We used a machine-learned model to estimate what the named method would give for every value below; these are not calculations or measurements. Some random noise has been added.

With estimated HSE06, the E_bind for neutral pair from neutral constituents (isolated defects minus complex) for a pair made of a substitutional selenium impurity at the nitrogen site and hafnium in an interstitial position (Se_N–Hfᵢ) in beta-Si₃N₄ is -0.20 eV.
The estimated HSE06 value of the complex binding energy (> 0 is attractive) for neutral defects for the complex formed by an Au atom occupying a Cu lattice site and a N interstitial defect in cuprite Cu2O is 0.4 eV.
The estimated HSE06 value of the binding energy (energy released when two neutral defects form a neutral pair) for a single Sc adatom in the first coordination shell of the Al_Mo substitutional defect in single-layer MoS2 is 2.5 eV.
The estimated HSE06 number for the binding energy (positive if they attract) (between neutral defects) of a tin–arsenic defect pair (SnHf–AsHf) in m-hafnium oxide is about 0.46 eV.
Our estimated HSE06 estimate of the binding energy (positive if they attract) (between neutral defects) for Cl on the O site complexed with N on the O site in rutile SnO2 is 2.64 eV.
Estimated HSE06 puts the Eb for neutral defects (positive means attraction) for the N–Cl complex (N(O)–Cl(O)) in Cu2O (Pn-3m) at 1.5 eV.
With estimated HSE06, the association energy for neutral defects (isolated defects minus complex) for a vacancy of Te next to interstitial Ni in zinc-blende CdTe (F-43m) is about 1.6 eV.
Applied to S incorporated on the As sublattice neighboring a S interstitial defect in CuAu-I ordered InGaAs₂ (P4̄m2, alloy with ordered site occupancy), estimated HSE06 gives the E_bind (> 0 is attractive) for neutral pair from neutral constituents as about 1.13 eV.
What does estimated HSE06 give for the defect binding energy (pair and separate parts all uncharged, positive means bound) of the nearest-neighbour pair of an extra Cr atom on the monolayer and an empty S lattice site in single-layer MoS2? 2.44 eV.
The estimated HSE06 binding energy E_b for neutral defects (energy cost of separating the pair) for the Ag-F pair (Ag_B–F_i) in c-boron nitride is 1.7 eV.
The estimated HSE06 functional places the E_bind for neutral pair from neutral constituents (positive means attraction) for vanadium in an interstitial position paired with a Si dopant on an O site in hafnia (Pca2₁, orthorhombic) at 2.92 eV.
Our estimated HSE06 estimate of the binding energy (positive if they attract) (between neutral defects) for the gold-indium pair (Au_i–In_Al) in AlN is 0.5 eV.
With exchange and correlation described by estimated HSE06, the binding energy (energy released on pairing) for neutral pair from neutral constituents for interstitial Cl next to interstitial N in CaF2 (Fm-3m) is 3.8 eV.
